# ML estimates for known or invented materials (not calculations)

crystal & space group & theory & result \\
\hline
Dy3Ti3Mn3SiSn7 & P-6, #174 & ML-r²SCAN & heat of formation -0.50 eV atom⁻¹ \\
NaPdSnS4 & Imma, #74 & ML-r²SCAN & estimated electronic band gap 0.00 eV \\